Estimates for ideal, clean interfaces

## tetragonal NbPd₃(001)/tetragonal V₈N(100)
ML-r2SCAN+rVV10 results
separation work: 5.14 J/m²

## Cu₃Au(111)–YOF(0001) (rhombohedral oxyfluoride type) interface
ML-r2SCAN+rVV10 results
remark: this method failed a lab check: a work of adhesion's change between two substrates
ideal work of separation (W_sep): 0.42 J/m²

## α-Co₂Si(001)/hexagonal Mg(101̄1)
ML-r2SCAN+rVV10 results
separation work: 2.63 J/m²

## orthorhombic Pt₂Ge₃(100)/rhombohedral Pt₂Te₃(0001)
ML-r2SCAN+rVV10 results
separation work: 1.13 J/m²

## tetragonal BaO₂(110)/cubic InP(110)
ML-r2SCAN+rVV10 results
separation work: 0.54 J/m²

## orthorhombic Nb₃B₄(001)/body-centered cubic Mo(110)
ML-r2SCAN+rVV10 results
separation work: 4.71 J/m²

## R-3m KHoS2(10-14) on F-43m AlAs(110)
ML-r2SCAN+rVV10 results
separation work: 0.69 J/m²

## bct In(101)/tetragonal Zr₂Si(101)
ML-r2SCAN+rVV10 results
separation work: 2.29 J/m²